At the ML-r2SCAN level, Ba$_3$La$_2$Pb$_4$O$_{10}$ (P6/mmm, hexagonal) shows an electronic contribution to the dielectric constant from r2SCAN of 4.8.
At the ML-HSE06 level, MgZnPdF8 (R3) shows a high-frequency dielectric constant ε$_∞$ of 2.6.
At the ML-r2SCAN level, CsSbTe$_2$ (P$\bar{1}$, triclinic) shows an electronic contribution to the dielectric constant from r2SCAN of 7.5.
According to ML-r2SCAN+U and HSE06, Al$_2$TaO(BO$_3$)$_2$ (R32, rhombohedral) has a high-frequency dielectric constant ε$_∞$ of 2.9.
According to ML-HSE06, NaBaCrSi$_2$O$_7$ (P2$_1$/m, monoclinic) has a high-frequency dielectric constant ε$_∞$ of 3.0.
According to ML-r2SCAN, AgPdO$_2$ (P2/m, monoclinic) has an electronic contribution to the dielectric constant from r2SCAN of 12.
According to ML-r2SCAN, TiGe$_7$O$_{16}$ (I4/m, tetragonal) has an electronic contribution to the dielectric constant from r2SCAN of 4.2.
At the ML-HSE06 level, BaTa$_2$O$_6$ (barium metatantalate) (C2/m, monoclinic) shows a high-frequency dielectric constant ε$_∞$ of 3.5.
According to ML-HSE06, Ge(SeO3)2 (P21/c) has a high-frequency dielectric constant ε$_∞$ of 3.2.
According to ML-r2SCAN, double perovskite Sr$_2$CaWO$_6$ (P2$_1$/c, monoclinic) has a high-frequency dielectric constant ε$_∞$ of 4.0.
According to ML-r2SCAN+U and HSE06, Mg$_2$Zr$_{15}$V$_4$O$_{42}$ (Cmm2, orthorhombic) has a high-frequency dielectric constant ε$_∞$ of 4.7.
According to ML-r2SCAN, SnGe$_6$Si (I$\bar{4}$2m, tetragonal) has a high-frequency dielectric constant ε$_∞$ of 17.